Estimates only: a machine-learned model predicted what each named method would give, and no value below is a calculation or measurement. Some random noise has been added.

Checked the estimated r2SCAN segregation energy (dopant energy at the best interface site minus that inside the semiconductor) for the Sc interstitial placed at the Sr5Ge3 (relaxed from COD 8101451)-on-Ge(110) interface (remark: an idealized interface) and got -1.88 eV.
In this work, the segregation energy (negative when the best interface site is more stable than a site inside the semiconductor) for Se occupying one Si site where Re meets Si(100) (remark: an idealized interface) at the estimated r2SCAN level is -1.9 eV.
Next is a single As atom replacing Si at the interface of TiCu (relaxed from COD 1524654) on Si(100) (remark: an idealized interface), where estimated r2SCAN puts the segregation energy (minimum dopant energy over interface sites minus its energy within the semiconductor) at -0.77 eV.
The dopant segregation energy (best interface site relative to the semiconductor interior, negative if the interface is preferred) for an interface between Be and Si(110) containing substitutional Bi on the Si site (remark: an idealized interface), according to estimated r2SCAN, is -1.25 eV.
Density functional theory with estimated r2SCAN puts the segregation energy (negative when the best interface site is more stable than a site inside the semiconductor) for one Al atom in place of a host Si atom at the plane of contact between Mo3Si and Si(111) (remark: an idealized interface) at -1.3 eV.
With the estimated r2SCAN functional, the segregation energy (dopant energy at the best interface site minus that inside the semiconductor) for As on a host lattice site placed at the Nb3Ge-on-Si(111) interface (remark: an idealized interface) works out to about -0.9 eV.
Using estimated r2SCAN, we find that the best-site segregation energy for substitutional Se in the interfacial region of TaB2/Si(100) (remark: an idealized interface) is -2.0 eV.
Modelling an extra Co atom between lattice sites where CrGe meets Si(111) (remark: an idealized interface) with estimated r2SCAN, one finds that the bulk-to-interface transfer energy (dopant energy at the best interface site minus that in the semiconductor) is -2.06 eV.
